According to ML-r²SCAN with HSE06 band edges, an YGa2/In2AsP(001) stack (remark: this method failed a lab check) has an electron barrier of -0.24 eV. At the ML-r²SCAN with HSE06 band edges level, a Mn2Ga5/Si(001) stack, with segregated Ca (remark: this method failed a lab check) shows an electron barrier of 0.30 eV. At the ML-r²SCAN+rVV10 level, Ca2PoTe4Pb3 (P3_121, #152) shows an electron effective mass of 0.227 electron masses. According to ML-HSE06, the (31-1) face of Cs3In2GaSb12 (C2, #5) (from the bulk band edges) has an ionization energy of 4.36 eV. At the ML-r²SCAN with HSE06 band edges level, a RhSn/ZnS(110) stack (remark: this method failed a lab check) shows an electron barrier of 1.69 eV. At the ML-r2SCAN level, Li3Sb3TeMoO15 (P-1, #2) shows an electronic permittivity of 4.11. According to ML-HSE06, a F atom occupying a S lattice site (F_S) in scandium sesquisulfide (C2/m, #12) (remark: further charges may be stable) has a transition level above valence band (0/-1) of 2.26 eV. According to ML-r²SCAN+rVV10, amorphous Ta0.93Y0.07Ox (remark: a learned potential made the glass) has a Young's modulus of 92 GPa. At the ML-HSE06+SOC level, the AlAs0.4375Sb0.5625–In0.5Ga0.5As heterointerface, strained to InP (001) (remark: this method failed a lab check) shows a hole barrier from the first layer into the second of 0.03 eV. According to ML-r2SCAN, amorphous Al59Ta22Se19 oxide (remark: a learned potential made the glass) has a formation energy of -2.82 eV/atom. At the ML-r²SCAN+rVV10 with HSE06 band edges level, Ia-3 Mg3P2(100) on Pmn21 Te2SO7(010) shows a valence offset (film less substrate) of 3.31 eV. At the ML-r²SCAN+rVV10 level, a TiO2(112) (I4_1/amd)/rhombohedral Ba3Nb2O8(0001) stack (remark: this method failed a lab check) shows a work of separation of 0.33 J/m². According to ML-r2SCAN, K2AcIO6 (P2_1/c, #14) has an electronic permittivity of 3.28. At the ML-HSE06 level, Sc on Ga's site in GaAlN2 (P3m1) (remark: further charges may be stable) shows a transition level above valence band (0/-1) of 4.72 eV. At the ML-r²SCAN with HSE06 band edges level, a Ni atom occupying an O lattice site (Ni_O) in BiMgVO5 (P2_1/c, #14) (remark: further charges may be stable) shows a transition level above valence band (0/-1) of 3.42 eV. At the ML model of the study of a defect (r²SCAN+rVV10, against HSE06's band edges) level, a Sn atom occupying a Bi lattice site (Sn_Bi) in Bi2OSe2 (P4/nmm, #129) (remark: further charges may be stable) shows a defect's formation energy in mid-gap, under the growth that favours it of 1.14 eV.